Estimates for ideal, clean interfaces

crystal & functional & remark & result \\
\hline
Ti(0001) on RhSi(110) (FeSi structure) & surrogate r2SCAN+rVV10 & this method has passed no lab check, and failed one on pairs that react & separation work 4.28 J m⁻² \\
AuSn4(010)/ScPd3(100) interface & surrogate r2SCAN+rVV10 & - & ideal work of separation (W_sep) 2.67 J m⁻² \\
Rh2P(110)/CaI2(0001) interface & surrogate r2SCAN+rVV10 & this method failed a lab check: work of separation & ideal work of separation (W_sep) 0.45 J m⁻² \\
TiIr3(100)/Sr2In2O5(100) interface & surrogate r2SCAN+rVV10 & this method failed a lab check: work of separation & ideal work of separation (W_sep) 2.97 J m⁻² \\
ZrSiO4(100)/K2PdCl6(111) interface & surrogate r2SCAN+rVV10 & - & ideal work of separation (W_sep) 0.54 J m⁻² \\
Hf2Ge(211)/CuInS2(101) interface & surrogate r2SCAN+rVV10 & this method failed a lab check: work of separation & ideal work of separation (W_sep) 2.08 J m⁻² \\
I4/mcm CuAl2(211) on P6/mmm LaGa2(10-12) & surrogate r2SCAN+rVV10 & - & ideal work of separation (W_sep) 2.29 J m⁻² \\
Cu2CdSnTe4(001)/SrSe(100) interface & surrogate r2SCAN+rVV10 & - & ideal work of separation (W_sep) 0.54 J m⁻² \\
Tl(10-11)/Pd(100) interface & surrogate r2SCAN+rVV10 & - & ideal work of separation (W_sep) 2.78 J m⁻² \\
InGaSb2(001) [zincblende (100)]/NaF(100) interface & surrogate r2SCAN+rVV10 & - & ideal work of separation (W_sep) 0.36 J m⁻² \\
ThP(100)/MgPd(110) interface & surrogate r2SCAN+rVV10 & - & ideal work of separation (W_sep) 1.72 J m⁻² \\
A15 W(110)/AgTaF6(001) interface & surrogate r2SCAN+rVV10 & this method failed a lab check: work of separation & ideal work of separation (W_sep) 1.71 J m⁻² \\
Nb3Ge(100)/ThO2(111) interface & surrogate r2SCAN+rVV10 & this method failed a lab check: work of separation & ideal work of separation (W_sep) 1.38 J m⁻² \\
Tm(10-10)/Zr3GeO8(001) interface & surrogate r2SCAN+rVV10 & this method failed a lab check: work of separation & ideal work of separation (W_sep) 3.63 J m⁻² \\
Ta3AlC2(0001)/Rb2Se(111) interface & surrogate r2SCAN+rVV10 & this method failed a lab check: work of separation & ideal work of separation (W_sep) 0.37 J m⁻² \\
InS(010)/SnS(100) interface & surrogate r2SCAN+rVV10 & - & ideal work of separation (W_sep) 0.43 J m⁻² \\
hexagonal Co(0001)/ScB12(111) interface & surrogate r2SCAN+rVV10 & - & ideal work of separation (W_sep) 5.71 J m⁻² \\
P-3m1 CaZn2P2(0001) on P63/mmc GaS(0001) & surrogate r2SCAN+rVV10 & - & ideal work of separation (W_sep) 0.27 J m⁻² \\
Ag(111) on W5Si3(101) (W5Si3 structure) & surrogate r2SCAN+rVV10 & this method has passed no lab check, and failed one on pairs that react & separation work 2.54 J m⁻² \\
ThRh3(100)/ScAl3(111) interface & surrogate r2SCAN+rVV10 & - & ideal work of separation (W_sep) 4.91 J m⁻² \\
F-43m CdTe(100) on R-3m Ba2PCl(10-14) & surrogate r2SCAN+rVV10 & - & ideal work of separation (W_sep) 0.74 J m⁻² \\
Fmmm Cs2P3(001) on Pnma SrCaSn(100) & surrogate r2SCAN+rVV10 & - & ideal work of separation (W_sep) 0.5 J m⁻² \\
CuCl(110)/CaGe2O5(10-1) interface & surrogate r2SCAN+rVV10 & - & ideal work of separation (W_sep) 0.77 J m⁻² \\
Mo3Ga(100)/Ca(111) interface & surrogate r2SCAN+rVV10 & - & ideal work of separation (W_sep) 2.55 J m⁻² \\